A fitted model's guesses

[ML-DD-RSH-CAM] monoclinic S2Sc2Se [P21/c, no. 14], Vac_{Se} (remark: further charges may be stable): transition level ε(0/-1) measured from the VBM = 2.36 eV
[ML-r²SCAN] monoclinic Cu2S2Se2SiZn [Pc, no. 7]: formation energy per atom = -0.58 eV atom⁻¹
[ML-r²SCAN+rVV10] tetragonal AgAlNi4Zn4 [P4/m, no. 83]: formation energy per atom = -0.24 eV atom⁻¹
[ML-r²SCAN+rVV10] tetragonal TaAs(101) with a tetragonal ZnCN2(110) overlayer (remark: this method failed a lab check): work of separation = 1.14 J m⁻²
[ML-r²SCAN] tetragonal ordered Ba0.5Ca0.5Cu [P4/mmm, no. 123]: estimated band gap E_g = 0.00 eV
[ML-HSE06 on a learned potential's paths] triclinic Gd3La13O24 [P1, no. 1], vacancy-mediated lanthanum self-diffusion, ion charge: 2, path: the easiest: diffusion energy barrier = 2.01 eV
[ML-r²SCAN+rVV10] monoclinic Ga2MgSe2Te2 [C2, no. 5] (remark: without LO-TO splitting): top zone-centre optical mode = 282 cm-1
[ML-r²SCAN] orthorhombic Ir3Mn2Zn [Cmmm, no. 65]: estimated band gap E_g = 0.00 eV
[ML-r²SCAN+rVV10 with HSE06 band edges] corundum-type Cr2O3(0001) on a trigonal Ge2Sb2Te5(0001) substrate: barrier height for holes going from Cr2O3 to Ge2Sb2Te5 = -1.54 eV
[ML-HSE] monoclinic Ag2Bi3NaS6 [C2/m, no. 12]: estimated band gap E_g = 1.27 eV
[ML-HSE06+SOC] In0.1875Al0.0625Ga0.75As/Zn0.3125Cd0.6875S on InP(001) (remark: this method failed a lab check): barrier height for electrons going from In0.1875Al0.0625Ga0.75As to Zn0.3125Cd0.6875S = 0.06 eV
[ML-r²SCAN+rVV10] Ca3Si [Pnma]: estimated band gap E_g = 0.00 eV